Rough figures, taken from calculations and perturbed at random.

Within the approximate r2SCAN (Ansatz, on VASP's structure, k points: 4) approximation, the dopant segregation energy referenced to the bulk for C substituting for Ge in the film of an amorphous Ti$_{0.50}$(Si,Ge)0.50 contact on Si$_{0.5}$Ge$_{0.5}$ (site 1, 5 Ti and 1 Ge neighbors, sample 13) takes the value -0.67 eV.
With the approximate HSE06 hybrid DFT functional, the association energy for neutral defects (isolated defects minus complex) for the beryllium–vacancy complex (Be$_\text{B}$–V$_\text{B}$) in zinc blende BN (remark: Be_B–v_B can rearrange into a lower defect) works out to 0.82 eV.
Note that the approximate r2SCAN+rVV10 interfacial cleavage energy for Ba(110) on Mo2C(110) (ζ-Fe2N structure) is 2.5 J/m2.
When the Ge-site B impurity in the amorphous overlayer of the Ti$_{0.50}$(Si,Ge)0.50/Si$_{0.5}$Ge$_{0.5}$ contact (wide sample #9, site #5, neighbors Ti ×2, Ge ×2, Si ×2) is treated with approximate r2SCAN (VASP, relaxed, cutoff ev: 450, datasets: semicore), the electron Schottky barrier shift Δφ$_{Bn}$ is about 0.0 eV.
[approximate r2SCAN meta-GGA] The solute segregation energy at the strongest trapping site for Si in Ti at 400 K is -0.37 eV.
In this work, the association energy for neutral defects (isolated defects minus complex) for the lanthanum–titanium complex (La$_\text{Zr}$–Ti$_\text{Zr}$) in monoclinic ZrO$_{2}$ at the approximate HSE06 hybrid DFT level is 1.2 eV.
Approximate HSE06 hybrid DFT partitioning energy (bulk Si$_{0.5}$Ge$_{0.5}$ minus bulk Ge) for H_i at the Si$_{0.5}$Ge$_{0.5}$/Ge(001) heterointerface (impurity sheet density 1.55×10¹⁴ cm⁻²) (remark: the alloy is an ordered stand-in): -0.1 eV.
Here the dopant energy in bulk In$_{0.5}$Ga$_{0.5}$As relative to bulk InP for Ge in place of Ga or In at the interface of In0.5Ga0.5As on InP(001) (1.43×10¹⁴ per cm²) is given by approximate HSE06 hybrid DFT as about -0.3 eV.
Within approximate r2SCAN meta-GGA, the energy of the highest saddle point for an impurity jump for vacancy-assisted diffusion of substitutional tin on gallium sites in GaSb (q = -2) comes to about 1.48 eV.
Approximate r2SCAN (VASP, unrelaxed, k points: 3) puts the dopant segregation energy referenced to the bulk for S_Si in the amorphous layer of the a-Ti$_{0.50}$(Si,Ge)0.50/Si$_{0.5}$Ge$_{0.5}$ contact (wide sample 6, site 1, neighbors: 3 Ge + 1 Si) at -1.91 eV.
For reference, the approximate r2SCAN meta-GGA metastable (0/-1) charge transition level above the VBM for C on O's site next to Li on Ga's site in beta-Ga2O3 (C2/m) (remark: C_O–Li_Ga(0) has rearranged away from the named sites; C_O–Li_Ga(-1) has rearranged away from the named sites) is 2.6 eV.
In approximate HSE06 hybrid DFT, the energy of the highest saddle point for an impurity jump associated with vacancy-assisted diffusion of substitutional gallium on boron sites in zinc blende BAs (q = -3) (remark: The r2SCAN search in 216 sites also met a path whose top is at only about 3.4 eV) is about 2.1 eV.
